ZnGaCo3Ni in No. 164; ML-DFT (r2SCAN); shear modulus 79 GPa
zinc(0001) on a potassium hexachloropalladate(IV) (111) substrate; ML-r²SCAN+rVV10 with HSE06 band edges (remark: this method failed a lab check); electron Schottky barrier 0.40 eV
Zn3WO6 in No. 146; ML-r²SCAN+rVV10; B_0 170 GPa
amorphous P23Te77; ML-DFT (r2SCAN) (remark: a learned potential made the glass); low-frequency dielectric constant 34.0
Ti3VIrS8 in No. 36; ML-DFT (r2SCAN); estimated electronic band gap 0.00 eV
Ga2SnSb in No. 122; ML-hybrid DFT (HSE06); estimated electronic band gap 0.00 eV
Y2Au5F21 in P2/c; ML-DFT (r2SCAN); estimated electronic band gap 2.49 eV
Mn4Cd2I9Cl3 in R3m; ML-r²SCAN+U+rVV10; electron band mass 0.63 m₀
TiPd9Te2 in No. 123; ML-DFT (r2SCAN); intrinsic resistivity at 300 K 62 micro-ohm cm
minrecordite CaZn(CO3)2; ML-r²SCAN+rVV10; electron band mass 1.01 m₀
CuZn(110) on CaCO3(10−14) (calcite structure); ML-r²SCAN+rVV10 with HSE06 band edges; electron Schottky barrier 3.71 eV
Zr2Ge3 (103) in No. 71; ML-DFT (r2SCAN); WF 4.21 eV